Estimated by a model fitted to DFT

| compound | space group | case | method | result |
|---|---|---|---|---|
| zinc blende ZnS | - | copper interstitial paired with zinc-site sodium | ML-hybrid DFT (HSE06) | association energy (energy cost of separating the pair) for Na_Zn^-1 + Cu_i^+1 → (Na_Zn–Cu_i)^0 0.77 eV |
| rutile germanium dioxide | - | fluorine interstitial paired with germanium-site tantalum | estimated hybrid DFT (HSE06) | association energy (energy cost of separating the pair) for Ta_Ge^+1 + F_i^-1 → (Ta_Ge–F_i)^0 0.86 eV |
| wurtzite GaN | P63mc | Al on Ga's site next to Hf on Ga's site | estimated hybrid DFT (HSE06) | association energy (energy cost of separating the pair) for Al_Ga^0 + Hf_Ga^+1 → (Al_Ga–Hf_Ga)^+1 0.02 eV |
| alpha-quartz silica | - | silicon vacancy defect paired with oxygen-site phosphorus | surrogate hybrid DFT (HSE06) | association energy (energy cost of separating the pair) for P_O^+3 + Vac_Si^0 → (P_O–Vac_Si)^+3 11.7 eV |
| diamond-cubic Ge | Fd-3m | P on Ge's site next to Te on Ge's site | ML-predicted hybrid DFT (HSE06) | association energy (energy cost of separating the pair) for P_Ge^+1 + Te_Ge^+2 + 2 e⁻ → (P_Ge–Te_Ge)^+1 0.33 eV |
| wurtzite BeO | P63mc | vacancy of Be next to interstitial N | ML-predicted hybrid DFT (HSE06) | association energy (energy cost of separating the pair) for Vac_Be^-2 + N_i^+1 → (Vac_Be–N_i)^-1 3.83 eV |
| hafnon (hafnium silicate) | - | sodium interstitial paired with oxygen-site fluorine | estimated hybrid DFT (HSE06) | association energy (energy cost of separating the pair) for F_O^-1 + Na_i^+1 → (F_O–Na_i)^0 1.04 eV |
| zinc-blende InP | F-43m | Be on In's site next to K on In's site | ML-hybrid DFT (HSE06) | association energy (energy cost of separating the pair) for Be_In^-1 + K_In^0 → (Be_In–K_In)^-1 0.66 eV |
| rutile tin dioxide | No. 136 | tin-site niobium paired with oxygen-site gallium | estimated hybrid DFT (HSE06) | association energy (energy cost of separating the pair) for Ga_O^0 + Nb_Sn^+1 → (Ga_O–Nb_Sn)^+1 0.62 eV |
| monoclinic zirconia | - | oxygen-site fluorine paired with zirconium-site carbon | ML-predicted hybrid DFT (HSE06) | association energy (energy cost of separating the pair) for Fermi energy at the conduction band edge 1.37 eV |
| CaF2 (calcium fluoride) | No. 225 | hydrogen interstitial paired with calcium-site beryllium | surrogate hybrid DFT (HSE06) | association energy (energy cost of separating the pair) for Be_Ca^0 + H_i^-1 → (Be_Ca–H_i)^-1 1.63 eV |
| rutile (titanium dioxide) | - | titanium-site molybdenum paired with titanium-site gallium | surrogate hybrid DFT (HSE06) | association energy (energy cost of separating the pair) for Ga_Ti^-1 + Mo_Ti^0 → (Ga_Ti–Mo_Ti)^-1 0.06 eV |